Estimates for ideal, clean interfaces

formula, method, work of separation per unit area [J m⁻²]
P63/mcm Sc5Si3(10-10) on Pm-3n V3Sb(110), surrogate r²SCAN+rVV10, 4.16
P63/mmc Ta2GaC (0001)/Fd-3m LaRu2 (111) interface, surrogate r²SCAN+rVV10, 3.29